Surrogate-model predictions

HfN (100) deposited on HoMg (100) was studied in ML-r2SCAN+rVV10, where its work of separation (WoS) equals 2.04 J/m².

Within ML-r2SCAN+rVV10, Fm-3m CdO(100) on P21/c NdPO4(001) is found to have a work of separation (WoS) of 0.77 J/m².